The ML-estimated highest zone-centre phonon frequency of NdRh3Co is 256 cm⁻¹.
The ML-estimated band gap of I4/mmm CsTlI3 is 0.77 eV.
The ML-estimated band gap of Ag2Te6SiIn2 is 0.86 eV.
The ML-estimated bulk modulus K of HoSSn is 65 GPa.
The ML-estimated band gap of Rb$_{1.2}$Na$_{2.8}$Hf$_3$O$_{14}$ is 4.73 eV.
The ML-estimated band gap of Mg0.82Mn0.18SiN2 is 3.69 eV.
The ML-estimated band gap of Eu3S7 is 1.84 eV.
The ML-estimated band gap of KLi11Te16V4 is 0.92 eV.
The ML-estimated compressional wave velocity of Ir8Os3 is 5.4 mm/μs.
The ML-estimated linear thermal expansion coefficient of Nb$_3$Mn is 6.3 10⁻⁶ K⁻¹.
The ML-estimated Young's modulus of La$_{1.84}$Bi$_{0.16}$CuIrO$_6$ is 177 GPa.
The ML-estimated characteristic Debye temperature of Zr5Ge2Ru is 360 kelvin.